Estimates from a network trained on simulations for real and hypothetical materials (not first-principles results)

When a gallium nitride channel with an amorphous Dy₀.₉Sn₀.₁O₀.₉₄N₀.₄ dielectric is calculated with ML-r²SCAN with hybrid band edges (remark: a learned potential made the glass; this method failed a lab check; 4f levels left out), the electron barrier is 0.52 eV.
When Mn₁₂SiGa₆ (space group P1) is calculated with ML-r2SCAN, the energy of formation is -0.15 eV/atom.
When a gallium nitride channel with an amorphous Ta₀.₈Zr₀.₂Se₂.₄ dielectric is calculated with ML-r²SCAN with hybrid band edges (remark: a learned potential made the glass; this method failed a lab check), the electron barrier is 0.87 eV.
When a (111̄)-oriented surface of Pa₃Ti₃Nb₂C₈ (space group P2₁/m) is calculated with ML-r2SCAN, the work function is 3.08 eV.
When the HgₓMg₁₋ₓTe (x = 0.6875)/Hg₀.₅Mg₀.₅S₀.₂₅Te₀.₇₅ heterojunction, pseudomorphic on CdTe(001) is calculated with ML-HSE06 with spin–orbit coupling (remark: this method failed a lab check), the hole barrier from the first layer into the second is 0.25 eV.
We ran ML-r2SCAN on Eu on Ge(111) and found that its interface energy is -2.12 J/m².
We ran ML-r2SCAN on CsZr2Sb3O12 (space group R-3c) and found that its hole mass is 4.1 m_e.
When Ni4B3 on Si(111) is calculated with ML-r²SCAN with HSE06 band edges (remark: this method failed a lab check), the electron barrier is 0.55 eV.
When AuGeNbO5 (space group P-1) is calculated with ML-r2SCAN, the hole mass is 3.4 m_e.
When Mg₃Pd₂In₃ (space group Cmcm) is calculated with ML-r2SCAN, the plasma frequency is 5.47 eV.
We ran ML-r²SCAN+rVV10 on BaIrPdGe₂ (space group I4̄m2) and found that its energy of formation is -0.65 eV/atom.
When the InₓGa₁₋ₓAs (x = 0.8125)/InₓGa₁₋ₓAs (x = 0.4375) heterojunction, pseudomorphic on InAs(001) is calculated with ML-HSE06 with spin–orbit coupling (remark: this method failed a lab check), the electron barrier from the first layer into the second is 0.08 eV.
We ran ML-r²SCANh on ZrTi12Ni3I8O24 (space group P1) (remark: without LO-TO splitting) and found that its top optical phonon is 787 cm-1.
We ran ML-r2SCAN on CuGa3Sb2Se2 (space group P-4m2) (at 300 K) and found that its isotopically pure lattice thermal conductivity is 8.9 W/(m K).
When V_Fe⁰ in MgFe₄P₂ (space group Pnnm) (iron-rich environment) is calculated with ML-r2SCAN, the defect formation energy is 0.89 eV.
When Hᵢ in aluminium tantalate (space group C2/m) is calculated with an ML model of the study of a defect (r²SCAN, against HSE06's band edges) (remark: further charges may be stable), the defect's formation energy in mid-gap, under the growth that favours it is 0.45 eV.
We ran ML-HSE06 on Ba₂GeTe₇S₁₀ (space group P1̄) and found that its predicted band gap is 1.37 eV.
When the (113) surface of Pb3Sc (space group P42/mcm) is calculated with ML-r2SCAN, the surface energy is 0.44 J/m2.
When K₂ThCdFeS₅ (space group P2/m) is calculated with ML-HSE06+D3, the predicted band gap is 2.21 eV.
We ran ML-r2SCAN on Ca26ZnF54 (space group Fm-3m) and found that its energy of formation is -3.92 eV/atom.
When amorphous Ti₀.₆₆Zn₀.₃₄O₁.₆₆ is calculated with ML-r²SCAN+rVV10 (remark: a learned potential made the glass), the formation energy is -2.87 eV/atom.
When BaAu₂(SeO₄)₄ (space group C2/m) is calculated with ML-HSE06, the predicted band gap is 3.81 eV.
We ran ML-r²SCAN+rVV10 on LiCuUS3 (space group Cmcm) and found that its hole mass is 5.1 m_e.
When CoSi on β-Ga2O3(010) is calculated with ML-r²SCAN with HSE06 band edges (remark: this method failed a lab check), the electron barrier is 0.51 eV.
We ran ML-r2SCAN on Sc8Be9Fe4Ir3 (space group I4/mmm) and found that its energy of formation is -0.37 eV/atom.
When amorphous Ge49Si12S39 is calculated with an ML model of a learned potential, the density is 3.35 g/cm³.
When amorphous Ga₀.₅₁Na₀.₂₉Ca₀.₁₁La₀.₀₉O₁.₁₅₅ is calculated with ML-r²SCAN with HSE06's shift (remark: a learned potential made the glass; this method failed a lab check), the predicted Tauc gap is 3.93 eV.
We ran ML-r²SCAN, quasi-harmonic to first order on C₂H₇NO₃S (space group P2₁/c) and found that its mean linear thermal expansion at 300 K by r2SCAN is 24.0 10⁻⁶/K.
We ran ML-r2SCAN on Na2IrF6 (space group P42/mnm) and found that its mean electron mass is 33 m_e.
We ran ML-r2SCAN on CaSc₄Al₆O₁₆ (space group C2) and found that its electronic permittivity by r2SCAN is 3.43.
We ran ML-HSEsol on SnAl₃Se₄ (space group Cm) (remark: without LO-TO splitting) and found that its top optical phonon is 444 cm-1.
When Pb and Zr on each other's sites in Pb₄Zr₃O₁₀ (space group I4/mmm) (charge: 0) is calculated with ML-r2SCAN, the energy to exchange two nearby atoms is 2.19 eV.